Surrogate-model predictions

Calculations on cubic LaS(100)/hexagonal MgB2(10-11) with ML-r2SCAN+rVV10 yield an interface separation energy of 1.3 J m-2.
With ML-r2SCAN+rVV10, we obtain for Pm-3m NiAl(110) on Cmcm CaTi2O4(021) an interface separation energy of 2.6 J m-2.
Calculations on cubic YSe(100)/cubic Ir3Ge7(100) with ML-r2SCAN+rVV10 yield an interface separation energy of 2 J m-2.
Calculations on bcc Nb(111)/cubic Ge(110) with ML-r2SCAN+rVV10 (remark: this method failed a lab check: work of separation) yield an interface separation energy of 3.8 J m-2.
Calculations on cubic Fe(110)/tetragonal Ti4O5(100) with ML-r2SCAN+rVV10 yield an interface separation energy of 3.5 J m-2.
With ML-r2SCAN+rVV10, we obtain for cubic LaB6(111)/cubic ScSb(100) an interface separation energy of 1 J m-2.
Calculations on cubic V3Sb(110)/cubic ZrO2(110) with ML-r2SCAN+rVV10 (remark: this method failed a lab check: work of separation) yield an interface separation energy of 3.1 J m-2.
Calculations on hexagonal Ta2GaC(0001)/orthorhombic CaH2(001) with ML-r2SCAN+rVV10 (remark: this method failed a lab check: work of separation) yield an interface separation energy of 1.7 J m-2.
With ML-r2SCAN+rVV10, we obtain for Pnma Ru2Si(010) on Pmmn Cu3Sn(001) an interface separation energy of 2.9 J m-2.
With ML-r2SCAN+rVV10, we obtain for bcc W(110)/hexagonal CuScO2(10-10) (remark: this method failed a lab check: work of separation) an interface separation energy of 1.8 J m-2.
Calculations on Fm-3m Pd(110) on Pm-3n V3Sn(100) with ML-r2SCAN+rVV10 yield an interface separation energy of 4.5 J m-2.
With ML-r2SCAN+rVV10, we obtain for Fm-3m Ag(100) on P42/mnm SnO2(101) (remark: this method failed a lab check: work of separation) an interface separation energy of 1.3 J m-2.